Estimated by a model fitted to DFT

ML-predicted r2SCAN+rVV10 run on Fm-3m Pd(111) on Pm-3m NiAl(111) finished: work per unit area to separate the interface into two free surfaces = 4.26 J m-2
ML-predicted r2SCAN+rVV10 run on ScVO4 (101) on top of NaF (100) finished: work per unit area to separate the interface into two free surfaces = 0.75 J m-2
ML-predicted r2SCAN+rVV10 run on Ag (111) on top of BaAu2O4 (110) (remark: this method failed a lab check: work of separation) finished: work per unit area to separate the interface into two free surfaces = 1.47 J m-2
ML-predicted r2SCAN+rVV10 run on Sr3SnO (100) on top of Pt (110) finished: work per unit area to separate the interface into two free surfaces = 3.43 J m-2
ML-predicted r2SCAN+rVV10 run on YPd3 (110) on top of Zr5Te6 (11-20) finished: work per unit area to separate the interface into two free surfaces = 2.62 J m-2
ML-predicted r2SCAN+rVV10 run on Bi2Ru2O7 (111) on top of PbSe (111) (remark: this method failed a lab check: work of separation) finished: work per unit area to separate the interface into two free surfaces = 0.63 J m-2
ML-predicted r2SCAN+rVV10 run on Pb (111) on top of Ti2N (110) finished: work per unit area to separate the interface into two free surfaces = 2.72 J m-2
ML-predicted r2SCAN+rVV10 run on Pm-3m Ti3AlN(110) on F-43m GaAs(110) (remark: this method failed a lab check: work of separation) finished: work per unit area to separate the interface into two free surfaces = 3.33 J m-2